Rough figures, taken from calculations and perturbed at random.

With the approximate r2SCAN functional, the migration energy (E_m) for three-dimensional transport for diffusion of the Pd_Nb-V_Nb complex in bcc Nb works out to about 0.40 eV.
Next is a complex of a substitutional sulfur atom and a substitutional arsenic atom (S_Si–As_Si) in diamond cubic Si (#227), where approximate HSE06 puts the E_bind for E_F at the CBM (positive if bound) at about 1.51 eV.
Next is the interface of Hg0.1875Mg0.8125S with gallium arsenide, pseudomorphic on GaAs(110), where approximate HSE06+SOC puts the E_v(first layer) - E_v(second layer) at about -1.94 eV.
The E_seg per defect for the Ru (10-11) grain boundary with substitutional O at the tight site, according to approximate HSE06 (VASP, on a learned potential's structure, coarse mesh), is -1.37 eV.
For reference, the approximate HSE06 E_bind for neutral defects (positive if bound) for a complex of hafnium-site indium and hafnium-site aluminum (In_Hf–Al_Hf) in monoclinic HfO2 (#14) (remark: the host may rearrange around Al_Hf–In_Hf(0)) is 1.9 eV.
Estimated E_v(first layer) - E_v(second layer) for the interface of gallium antimonide with Cd0.0625Mg0.9375S0.5Te0.5, pseudomorphic on GaSb(110) (approximate HSE06+SOC): 1.50 eV.
The E_v(first layer) - E_v(second layer) obtained with approximate HSE06+SOC for the interface of In0.1875Ga0.8125As with In0.3125Al0.6875As, pseudomorphic on AlAs(110) is about 0.4 eV.
In the approximate r2SCAN description of substitutional Te on Ge or Si sites at the Si0.75Ge0.25/Si(110) interface (0.6 x 10^14 cm^-2) (remark: the alloy is an ordered stand-in), the impurity energy at the interface relative to the Si interior is about -0.09 eV.
Approximate PBE0 | a complex of a sodium interstitial defect and silicon-site carbon (Na_i–C_Si) in alpha-quartz SiO2 (#154) (remark: C_Si–Na_i can rearrange into a lower defect) | E_bind for C_Si (q = 0) + Na_i (q = +1) -> (C_Si–Na_i) (q = +1) (positive if bound) | 0.15 eV
